# Estimates from a network trained on simulations for possibly hypothetical materials

Zn₃TeS₆ (R3)
functional: ML-r2SCAN shifted to the HSE06 gap
refractive index for 589 nm light polarised normal to the c axis: 3.53

ordered Mg₀.₂Zn₀.₈S (R3m)
functional: ML-r2SCAN+rVV10 shifted to the HSE06 gap
refractive index for 589 nm light polarised normal to the c axis: 2.29

ZnCoO2 (R-3m)
functional: ML-r2SCAN+U shifted to the HSE06 gap
refractive index for 589 nm light polarised normal to the c axis: 2.21

Ba3AcRu2O9 (P63/mmc)
functional: ML-r2SCAN shifted to the HSE06 gap
refractive index for 589 nm light polarised normal to the c axis: 2.29

HoAl(BiO₃)₂ (R3̄)
functional: ML-r2SCAN shifted to the HSE06 gap
refractive index for 589 nm light polarised normal to the c axis: 2.40

AlNO3 (R-3c)
functional: ML-r2SCAN shifted to the HSE06 gap
refractive index for 589 nm light polarised normal to the c axis: 1.84

silver nitrate (R3̄c)
functional: ML-r2SCAN shifted to the HSE06 gap
refractive index for 589 nm light polarised normal to the c axis: 2.04

AgHgVSe4 (I-4)
functional: ML-r2SCAN shifted to the HSE06 gap
refractive index for 589 nm light polarised normal to the c axis: 4.34

Y₃Al₁₀Si₂Ag₃Te₁₂S₂ (R3)
functional: ML-r2SCAN+rVV10 shifted to the HSE06 gap
refractive index for 589 nm light polarised normal to the c axis: 3.44

MgIn2SnO6 (R-3)
functional: ML-r2SCAN+U shifted to the HSE06 gap
refractive index for 589 nm light polarised normal to the c axis: 1.99

Na2LiAlH6 (R-3m)
functional: ML-r2SCAN shifted to the HSE06 gap
refractive index for 589 nm light polarised normal to the c axis: 1.83

MnGeTaO₆ (P4₂nm)
functional: ML-r2SCAN+U shifted to the HSE06 gap
refractive index for 589 nm light polarised normal to the c axis: 2.24

CaIn₂IrO₆ (R3)
functional: ML-r2SCAN shifted to the HSE06 gap
refractive index for 589 nm light polarised normal to the c axis: 2.00

Cs₂PdF₄ (P4/mmm)
functional: ML-r2SCAN shifted to the HSE06 gap
refractive index for 589 nm light polarised normal to the c axis: 1.54

TlInBr₆ (P3̄1c)
functional: ML-r2SCAN shifted to the HSE06 gap
refractive index for 589 nm light polarised normal to the c axis: 2.30

CuCo₂Br₆ (P4̄m2)
functional: ML-r2SCAN+U shifted to the HSE06 gap
refractive index for 589 nm light polarised normal to the c axis: 2.16

RbNa₂VS₄ (I4̄2m)
functional: ML-r2SCAN shifted to the HSE06 gap
refractive index for 589 nm light polarised normal to the c axis: 2.43

RbCaPuCl₆ (P3̄1c)
functional: ML-r2SCAN+rVV10 shifted to the HSE06 gap
refractive index for 589 nm light polarised normal to the c axis: 1.60

Ra₃SrSi₂O₈ (P3̄m1)
functional: ML-r2SCAN shifted to the HSE06 gap
refractive index for 589 nm light polarised normal to the c axis: 1.80

Zn11Se10Cl2 (P-4m2)
functional: ML-r2SCAN+rVV10 shifted to the HSE06 gap
refractive index for 589 nm light polarised normal to the c axis: 2.51

Rb2SrTaO3F3 (R3m)
functional: ML-r2SCAN shifted to the HSE06 gap
refractive index for 589 nm light polarised normal to the c axis: 1.68

Li₃KO₃ (P4₂/mnm)
functional: ML-r2SCAN shifted to the HSE06 gap
refractive index for 589 nm light polarised normal to the c axis: 1.65

Mo₆RuPtSe₈O₈ (P3m1)
functional: ML-r2SCAN+U+rVV10 shifted to the HSE06 gap
refractive index for 589 nm light polarised normal to the c axis: 4.32

Cs₃Ag₃W₂O₆F₆ (R3̄)
functional: ML-r2SCAN shifted to the HSE06 gap
refractive index for 589 nm light polarised normal to the c axis: 1.88